ML-r2SCAN+U gives rhombohedral Ca3FeRhSe6 (R-3c) a Curie–Weiss θ of -155 K. ML-DFT-r2SCAN gives triclinic Nd3YMg52 (P-1) an intensity reflection coefficient at 633 nm of 79.7 %. ML-r2SCAN+U gives Ba12V3Ru7N12O14 (Cmmm) (remark: probably metallic, and in good metals electrons carry most of the heat) a κ_min of 0.99 W m-1 K-1. ML-DFT-r2SCAN gives monoclinic CrP2 (C2/c) a 11 component of the elastic stiffness tensor in Voigt notation of 275 GPa.